amorphous Ge17Se64La19; ML-r2SCAN (remark: a learned potential made the glass); static relative permittivity εr: 15.3
amorphous ZrO2-SiO2-SrO (20 mol% SiO2 and 13 mol% SrO, balance ZrO2); ML-r2SCAN (remark: a learned potential made the glass); static relative permittivity εr: 16.9
amorphous La2O3-ZrO2-SrO (37.6 mol% SrO and 21.2 mol% La2O3, balance ZrO2); ML-r2SCAN (remark: a learned potential made the glass); static relative permittivity εr: 20.5
amorphous Se51Te31Ca18; ML-r2SCAN (remark: a learned potential made the glass); static relative permittivity εr: 21.1
amorphous S38Se33Al29; ML-r2SCAN (remark: a learned potential made the glass); static relative permittivity εr: 8.3
amorphous Sn72Ga16In12 oxide; ML-r2SCAN (remark: a learned potential made the glass); static relative permittivity εr: 14.4
amorphous Hf85Al8Sr7 oxide; ML-r2SCAN (remark: a learned potential made the glass); static relative permittivity εr: 17.7
amorphous B2O3-SrO-Na2O (34.7 mol% SrO and 7.4 mol% Na2O, balance B2O3); ML-r2SCAN (remark: a learned potential made the glass); static relative permittivity εr: 6.66